A machine-learned model estimated all of the following values to approximate the stated functional; they are not calculations or measurements. Some random noise has been added.

The ML-estimated r²SCAN data give the segregation energy per atom (most stable interface position minus a position inside the semiconductor) for the As_Ge substitutional defect sitting between the Nb<sub>3</sub>Ge film and the Ge(110) surface (remark: an idealized interface) as -1.65 eV.
According to ML-estimated r²SCAN, the segregation energy (best interface site versus semiconductor bulk, negative values favour pile-up) for interstitial Ti in the interfacial region of Pd/Si(111) (remark: an idealized interface) equals -1.7 eV.
The value we adopt for the ML-estimated r²SCAN solute segregation energy (energy with the dopant at its preferred interface site less that with it in the semiconductor) of interstitial Cl placed at the CoSi<sub>2</sub>-on-Ge(110) interface (remark: an idealized interface) is -2.4 eV.
For an interstitial Ta atom at the interface of Si(100) with an overlayer of BaGe<sub>6</sub> (remark: an idealized interface), the segregation energy per atom (most stable interface position minus a position inside the semiconductor) expected from ML-estimated r²SCAN is -1.1 eV.
ML-estimated r²SCAN predicts the segregation energy (minimum dopant energy over interface sites minus its energy within the semiconductor) for a single vanadium interstitial in the interfacial region of Nb<sub>3</sub>Ga<sub>2</sub>/Si(110) (remark: an idealized interface) to be -2.9 eV.
Based on ML-estimated r²SCAN, the interface segregation energy (lowest-energy interface site minus semiconductor bulk site) for a single Mg atom replacing Si at the VP<sub>4</sub> (relaxed from COD 1536132)/SiGe(100) interface (remark: an idealized interface) is estimated at -1.9 eV.
The ML-estimated r²SCAN number for the best-site segregation energy of the C_i defect at an interface site in the Ti<sub>0.8</sub>Zr<sub>0.2</sub>O<sub>2</sub>/Ge(100) stack (remark: an idealized interface; a learned potential made the glass) is -0.27 eV.
The segregation energy per atom (most stable interface position minus a position inside the semiconductor) for B on a host lattice site at the junction of V<sub>3</sub>B<sub>2</sub> (relaxed from COD 1510850) and SiGe(100) (remark: an idealized interface), according to ML-estimated r²SCAN, is -1.9 eV.
The best-site segregation energy (interface minus semiconductor interior) that ML-estimated r²SCAN assigns to the H_i defect at the interface that Si(110) forms with Pt<sub>2</sub>Si (remark: an idealized interface) is -0.8 eV.
The table lists the ML-estimated r²SCAN segregation energy for the Zn interstitial at an interface site in the PtSn<sub>4</sub>/Si(110) stack (remark: an idealized interface) as -2.26 eV.
The ML-estimated r²SCAN number for the segregation energy (energy change on moving the dopant from inside the semiconductor to its most stable interface site) of the Co interstitial at the interface of SiGe(100) with an overlayer of GdSi (FeB type) (remark: an idealized interface) is -3.82 eV.
We consider Au at an interstitial site located at the Ge(110)/ErAs boundary (remark: an idealized interface), for which the ML-estimated r²SCAN dopant segregation energy (best interface site relative to the semiconductor interior, negative if the interface is preferred) is -3.2 eV.
For substitutional B at the junction of Ni<sub>3</sub>Ge and Ge(111) (remark: an idealized interface), the dopant segregation energy (positive if the dopant prefers the semiconductor interior to every interface site) at the ML-estimated r²SCAN level of theory is -0.4 eV.
According to ML-estimated r²SCAN, the best-site segregation energy (interface minus semiconductor interior) for Se occupying one Si site at the interface of Al<sub>0.6</sub>Ti<sub>0.4</sub>O<sub>1.7</sub> on Si(100) (remark: an idealized interface; a learned potential made the glass) equals about -1.1 eV.
